Approximate values: calculated results with some random noise added.

For Hf at the Al position paired with F at the O position in sapphire (aluminium oxide), the binding energy E$_{b}$ (neutral pair from neutral constituents, energy released on pairing) expected from approximate HSE06 is about 1.77 eV.
Here the metastable E$_{c}$ − ε(+2/+1) for N at the O position paired with Mg at the Hf position in ordered Hf$_{0.5}$Zr$_{0.5}$O$_{2}$ (Pc, no. 7, an ordered alloy) is given by approximate HSE06 as about 3.18 eV.
We report the approximate HSE06 segregation energy E$_{seg}$ from the Si$_{0.75}$Ge$_{0.25}$ interior for the Na interstitial at the interface between the Si layer and the underlying Si$_{0.75}$Ge$_{0.25}$(001) (1.66×10¹⁴ per cm²) (remark: the alloy is an ordered stand-in) as 0.00 eV.
For Pt interstitial migration in ordered crystalline IGZO (doubly positive), approximate r2SCAN gives the energy barrier for migration along [0 1 0] as about 2.3 eV.
